Rough figures, taken from calculations and perturbed at random

InGaZnO4 [P2/m], Si on Ga's site next to a vacancy of O, an ordered alloy by approximate DFT-HSE06 → binding energy (positive if they attract) (Fermi level at the valence band's top) -0.21 eV
alpha-quartz SiO2 [P3221], Ga on Si's site next to Zr on Si's site by approximate DFT-HSE06 (remark: the host may rearrange around Ga_Si–Zr_Si(+1)) → transition level below conduction band (+1/0) 6.89 eV
α-Al2O3 [No. 167], defect pair of a F-for-O substitution and an O interstitial (F_{O}–O_{i}) by approximate DFT-HSE06 (remark: F_O–O_i(0) has rearranged away from the named sites) → binding energy (positive if they attract) (between neutral defects) 5.71 eV
GeO2 [P3121], Cu migration by the interstitial mechanism, α-quartz, charge +2, unpaired electrons: 1 by approximate DFT-HSE06 → migration barrier (along [0 0 1]) 0.51 eV
HfSiO4 [No. 141], defect pair of an Al-for-Si substitution and H in an interstitial position (Al_{Si}–H_{i}) by approximate DFT-HSE06 → transition level above valence band (0/-2) 5.7 eV
garnet Y3Al5O12, Ti interstitial migration, charge state +2, unpaired electrons: 2 by approximate DFT-r2SCAN → migration barrier (in all three dimensions) 0.61 eV
zinc-blende SiGe [F-43m], As on Si's site next to a vacancy of Si, an ordered alloy by approximate DFT-HSE06 (remark: As_Si–v_Si(-2) can rearrange into a lower defect; As_Si–v_Si(-3) can rearrange into a lower defect) → transition level above valence band (-2/-3) 0.97 eV
C-type Y2O3, defect pair of a Si-for-Y substitution and an O vacancy (SiY–VO) by approximate DFT-HSE06 → binding energy (positive if they attract) (Si_Y(-1) + v_O(0) → Si_Y–v_O(-1)) 1.44 eV
wurtzite AlN [P63mc], Mg on Al's site next to a vacancy of Al by approximate DFT-HSE06 (remark: Mg_Al–v_Al(+2) can rearrange into a lower defect; the host may rearrange around Mg_Al–v_Al(+2); Mg_Al–v_Al can rearrange into a lower defect) → transition level above valence band (+2/0) 0.34 eV
Sc2O3 [Ia-3], P migration by the interstitial mechanism, bixbyite, charge +5 by approximate DFT-HSE06 (remark: r2SCAN's barrier changed by -0.66 eV from the smaller supercell to the larger, so it may not be converged in the cell's size) → migration barrier (in all three dimensions) 2.53 eV
bixbyite In2O3 [Ia-3], W on In's site next to Zr on In's site by approximate DFT-HSE06 → binding energy (positive if they attract) (between neutral defects) -0.26 eV
monoclinic HfO2 [P21/c], N on O's site next to interstitial Li by approximate DFT-HSE06 (remark: N_O–Li_i(+5) may not be converged) → transition level above valence band (+5/+3) 2.03 eV
β-Ga2O3 [C2/m], C on O's site next to interstitial Ga by approximate DFT-HSE06 (remark: at or just beyond a band edge in HSE06) → transition level above valence band (+1/-1) 5.15 eV
orthorhombic Si2N2O, diffusion of the C_{N}-V_{N} complex, charge state 0 by approximate DFT-HSE06 → migration barrier (along [0 0 1]) 6.04 eV
beta-Si3N4, defect pair of a C-for-Si substitution and O in an interstitial position (C_{Si}–O_{i}) by approximate DFT-HSE06 (remark: C_Si–O_i(0) can rearrange into a lower defect; C_Si–O_i can rearrange into a lower defect) → binding energy (positive if they attract) (C_Si(0) + O_i(0) → C_Si–O_i(0)) 1.46 eV
ZrSiO4 [No. 141], defect pair of a Si vacancy and H in an interstitial position (V_{Si}–H_{i}) by approximate DFT-HSE06 (remark: the host may rearrange around v_Si–H_i(0); the host may rearrange around v_Si(-1); v_Si can rearrange into a lower defect) → binding energy (positive if they attract) (v_Si(-1) + H_i(+1) → v_Si–H_i(0)) 2.18 eV